YPdRuO5 in P21/m, (100) surface, from the bulk band edges by ML-DFT (r2SCAN) => VBM depth below vacuum 5.16 eV
C7H6CuIN4 in P-1 by ML-r2SCAN and r2SCAN+rVV10 => static relative permittivity 4.63
Ni2RuGa3 in P4/mmm by ML-DFT (r2SCAN) => E_f -0.37 eV per atom
PdCu4Ge in P-4m2 by ML-DFT (r2SCAN) => plasma frequency 6.03 eV
Mg2Sn3O8 in C2/m, (100) slab, from the bulk band edges by ML-hybrid DFT (HSE06) => VBM depth below vacuum 7.23 eV
Ba5Ta4Te15 in P-3m1, Mn_Te center by ML-r2SCAN with HSE06 band edges (remark: further charges may be stable) => (+/0) donor level above the valence band 0.38 eV
CoAs on Si(111) by ML-r2SCAN with HSE06 band edges (remark: this method failed a lab check) => Schottky barrier to the conduction band 0.51 eV
Y5Si3/ZnO(10-10) interface by ML-r2SCAN with HSE06 band edges (remark: this method failed a lab check) => Schottky barrier to the conduction band -0.26 eV